compound & symmetry & method & result \\
\hline
C5H6N2S & C2/c, #15 & ML-r²SCAN+rVV10 & hole effective mass mh* 5.2 mₑ \\
C20H14O4 & P-1, #2 & ML-r2SCAN & hole effective mass mh* 6.0 mₑ \\
KLuMg6S8 & P-3m1, #164 & ML-r²SCAN+rVV10 & hole effective mass mh* 1.37 mₑ \\
LaN3W & C2/c, #15 & ML-r²SCAN, averaged at 300 K, over all directions & average hole effective mass 2.06 mₑ \\
Ba9SbAs2N3 & P-1 & ML-r²SCAN+rVV10 & hole effective mass mh* 1.01 mₑ \\
Ag2Cs7Rb3Sb5Y & I-42m, #121 & ML-r²SCAN+rVV10 & hole effective mass mh* 2.27 mₑ \\
Na3Mg2RhO6 & P31m & ML-r2SCAN & hole effective mass mh* 5.7 mₑ \\
Sr3FeS6N9 & P63/m & ML-r2SCAN & hole effective mass mh* 4.6 mₑ \\